Estimates from a network trained on simulations for real and hypothetical materials (not calculations)

When a substitutional strontium impurity at the silver site (SrAg) in Ag2Ti4O9 in C2/m is calculated with ML-r2SCAN with HSE06 band edges (remark: further charges may be stable), the transition level above valence band (+1/0) is 2.76 eV.
When As vacancy in ZnAl2As2Te in Cc is calculated with ML-DD-RSH-CAM (remark: further charges may be stable), the transition level above valence band (+1/0) is 1.19 eV.